# Properties predicted by machine learning for materials that may not exist

Crystal & Symmetry & Case & Functional & Remark & VBM depth below vacuum [eV] \\
\hline
BaNi2Cl6 & P-31m & (10-11) surface & ML-r2SCAN+U & - & 7.03 \\
V2S2O11 & C2/m & (001) surface & ML-r2SCAN+U & - & 9.03 \\
RbTl2VSe4 & I-42m & (110) surface & ML-r²SCAN & - & 4.74 \\
TiGe2TePdS5 & P4122 & (110) surface & ML-r2SCAN+rVV10 & - & 5.35 \\
Gd2MgO4 & Pbam & (110) surface & ML-r2SCAN+rVV10 & - & 4.74 \\
Ba2Mg6As4PIO20 & P21/c & (11-1) surface & ML-r²SCAN & - & 5.75 \\
Bi3SiON3H2 & Cmc21 & (110) surface & ML-r²SCAN & - & 4.55 \\
KPtNbO5 & Pnma & (001) surface & ML-r2SCAN+rVV10 & - & 5.04 \\
SrAg2TeSe & P3m1 & (0001) surface & ML-r2SCAN+rVV10 & - & 5.29 \\
Y2S2O & P-3m1 & (0001) surface & ML-r²SCAN & - & 6.62 \\
SrClF5 & P-1 & (100) surface & ML-r²SCAN & - & 8.09 \\
ScIn3Se6 & R3 & (11-20) surface & ML-r²SCAN & - & 6.14 \\
LuFeS3 & Pnma & (121) surface & ML-r²SCAN & - & 5.89 \\
CsPtO2 & Cmcm & (010) surface & ML-r²SCAN & - & 2.42 \\
YAlO3 & R-3 & (01-12) surface & ML-r²SCAN & - & 5.11 \\
TbInO3 & R-3 & (10-11) surface & ML-r2SCAN+U & 4f levels left out & 5.84 \\
CaMg2MnS4 & I4/mmm & (110) surface & ML-r²SCAN & - & 4.79 \\
SrGd2F8 & C2/m & (001) surface & ML-r2SCAN+rVV10 & - & 8.62 \\
CaHf15O31 & P1 & (011) surface & ML-r2SCAN+U & - & 6.73 \\
Be2STiN4 & Pc & (010) surface & ML-r²SCAN & - & 5.60 \\
W(AsO3)(AsO4) & P-3 & (0001) surface & ML-r2SCAN+U & - & 7.96 \\
NaPt2S3 & P-3m1 & (01-13) surface & ML-r²SCAN & - & 5.11 \\
MgSc2NbO5N & P1 & (110) surface & ML-r2SCAN+U & - & 5.85 \\
KY2NbO6 & C2/m & (131) surface & ML-r²SCAN & - & 5.72 \\
Cs2WO4 & C2/m & (11-2) surface & ML-r²SCAN & - & 6.13 \\
Hf3Te2Se4 & P31m & (2-1-11) surface & ML-r2SCAN+rVV10 & - & 5.44 \\
MgB2C2 & Pnma & (011) surface & ML-r2SCAN+rVV10 & - & 4.06 \\
Rb2SiS3 & C2/m & (11-1) surface & ML-r²SCAN & - & 4.54 \\
Rb3CeY2S6 & C2/m & (131) surface & ML-r²SCAN & - & 2.43 \\
CrOsO4 & P21/c & (010) surface & ML-r²SCAN & - & 5.88 \\
Sr2RhSnSbO8 & C2 & (100) surface & ML-r²SCAN & - & 2.73 \\
Ra2Ta2O7 & Cmcm & (010) surface & ML-r²SCAN & - & 7.22 \\